| Crystal | Symmetry | Functional | Result |
|---|---|---|---|
| Sr8HfAl7In2 | I-4m2 | ML-r2SCAN | Drude plasma frequency 1.7 eV |
| Ti₂Ge₁₂MoRu₂W | P3, #143 | ML-r2SCAN | Drude plasma frequency 1.7 eV |
| YAl₅PbAu₇ | Imm2, #44 | ML-r2SCAN, from the Fermi surface | ⟨ħω_p⟩ 4.4 eV |
| TiRhIr₂Al₄ | P3m1, #156 | ML-r2SCAN | Drude plasma frequency 4.0 eV |
| Zn₂Cu₇Ni₂Ir₃Rh₄ | P4mm, #99 | ML-r2SCAN | Drude plasma frequency 4.0 eV |
| BaCa₂AuN | P4/mmm, #123 | ML-r2SCAN | Drude plasma frequency 3.1 eV |
| Ni₂P | Fm3̄m, #225 | ML-r2SCAN | Drude plasma frequency 6.9 eV |
| Y₂Cu₃Ga₅ | P4, #75 | ML-r2SCAN | Drude plasma frequency 4.5 eV |
| RhPd₂Pt | P4/mmm, #123 | ML-r2SCAN | Drude plasma frequency 6.7 eV |
| VCr3B8 | Pm | ML-r2SCAN | Drude plasma frequency 2.5 eV |
| Ti₃Ni₂Zn₃ | P6̄2m, #189 | ML-r2SCAN | Drude plasma frequency 3.1 eV |
| Y₃Cu₂In | P4/mmm, #123 | ML-r2SCAN | Drude plasma frequency 4.0 eV |